Machine-learning estimates, not calculations

* tetragonal ZrSiSe (001)/orthorhombic HfSi₂ (010) junction: ML-r2SCAN+rVV10 interface separation energy 2.1 J/m2
* body-centered cubic W (110)/zircon-type ZrSiO₄ (110) junction: ML-r2SCAN+rVV10 (remark: this method failed a lab check: work of separation) interface separation energy 1.46 J/m2
* hexagonal Nb₃Se₄ (101̄0)/Chevrel-phase Mo₃Te₄ (011̄2) junction: ML-r2SCAN+rVV10 interface separation energy 1.15 J/m2
* body-centered cubic Na (110)/orthorhombic Pd₂B (010) junction: ML-r2SCAN+rVV10 interface separation energy 1.74 J/m2
* Ir(001) on SnO2(101) (rutile structure): ML-r2SCAN+rVV10 (remark: this method failed a lab check: a work of adhesion's change between two substrates) work of interfacial separation per unit area 2.35 J/m2
* cubic TiRu (100)/chalcopyrite AgGaTe₂ (101) junction: ML-r2SCAN+rVV10 (remark: this method failed a lab check: work of separation) interface separation energy 2.6 J/m2
* hexagonal HfB₂ (112̄0)/body-centered cubic V (100) junction: ML-r2SCAN+rVV10 interface separation energy 5.18 J/m2
* MgCu2-type YPt₂ (110)/tetragonal MoSi₂ (001) junction: ML-r2SCAN+rVV10 interface separation energy 3.66 J/m2
* Pnma IrSi(010) on Pm-3m VIr3(110): ML-r2SCAN+rVV10 interface separation energy 4.44 J/m2
* Pmmn Cu3Ge(001) on Cmcm YSi(010): ML-r2SCAN+rVV10 interface separation energy 2.62 J/m2
* cubic HoTl (100)/cubic Ar (111) junction: ML-r2SCAN+rVV10 (remark: this method failed a lab check: work of separation) interface separation energy 0.19 J/m2
* rhombohedral KLaTe₂ (0001)/cubic CaO (100) junction: ML-r2SCAN+rVV10 interface separation energy 0.25 J/m2
* face-centered cubic Au (110)/cubic AgSbF₆ (110) junction: ML-r2SCAN+rVV10 (remark: this method failed a lab check: work of separation) interface separation energy 0.72 J/m2
* monoclinic TaTe₂ (201̄)/tetragonal La₂O₂Te (101) junction: ML-r2SCAN+rVV10 (remark: this method failed a lab check: work of separation) interface separation energy 0.66 J/m2
* hexagonal Nb₂AlC (0001)/hexagonal Zr₅Si₃ (0001) junction: ML-r2SCAN+rVV10 interface separation energy 4.59 J/m2
* hexagonal Mg (101̄1)/hexagonal LaGa₂ (101̄2) junction: ML-r2SCAN+rVV10 interface separation energy 1.55 J/m2
* I4/mcm W2B(101) on Pm-3m CoAl(100): ML-r2SCAN+rVV10 interface separation energy 6.53 J/m2
* rhombohedral Ni₃S₂ (213̄1)/cubic CdS (110) junction: ML-r2SCAN+rVV10 (remark: this method failed a lab check: work of separation) interface separation energy 0.44 J/m2
* Fddd RuAl2(001) on Fdd2 PtF4(100): ML-r2SCAN+rVV10 interface separation energy 4.22 J/m2
* orthorhombic FeAl₃Si₂ (001)/B1 ThSe (100) junction: ML-r2SCAN+rVV10 interface separation energy 2.22 J/m2
* P63/mmc Tm(10-10) on P4/nmm HfSiS(001): ML-r2SCAN+rVV10 interface separation energy 1.97 J/m2
* P-3m1 Er2O2Se(01-11) on I-42d AgGaTe2(110): ML-r2SCAN+rVV10 interface separation energy 0.56 J/m2
* B1 HoS (100)/cubic InP (100) junction: ML-r2SCAN+rVV10 (remark: this method failed a lab check: work of separation) interface separation energy 1.11 J/m2
* AgMg (110)/La₂O₃ (0001) (A-type sesquioxide structure) stack: ML-r2SCAN+rVV10 (remark: this method failed a lab check: a work of adhesion's change between two substrates) work of interfacial separation per unit area 1.01 J/m2
* hexagonal LaCu₂ (0001)/cubic K₂Se (110) junction: ML-r2SCAN+rVV10 (remark: this method failed a lab check: work of separation) interface separation energy 0.82 J/m2
* cubic ScB₁₂ (111)/cubic Laves phase NdMg₂ (100) junction: ML-r2SCAN+rVV10 interface separation energy 3.6 J/m2
* Pmn21 Ag3AsS4(010) on Fm-3m RaF2(111): ML-r2SCAN+rVV10 interface separation energy 1.17 J/m2
* hexagonal Cd (101̄0)/hexagonal InN (112̄0) junction: ML-r2SCAN+rVV10 (remark: this method failed a lab check: work of separation) interface separation energy 1.57 J/m2
* cementite-type Cr₃C (010)/monoclinic Te₂O₅ (001) junction: ML-r2SCAN+rVV10 (remark: this method failed a lab check: work of separation) interface separation energy 4.05 J/m2
* P-3m1 ZrTe2(0001) on Pnma LaYO3(110): ML-r2SCAN+rVV10 (remark: this method failed a lab check: work of separation) interface separation energy 0.38 J/m2
* P63/mmc Ru(0001) on R-3m Th3N4(0001): ML-r2SCAN+rVV10 (remark: this method failed a lab check: work of separation) interface separation energy 2.1 J/m2
* trigonal TiSe₂ (0001)/orthorhombic TlAgTe (100) junction: ML-r2SCAN+rVV10 (remark: this method failed a lab check: work of separation) interface separation energy 0.37 J/m2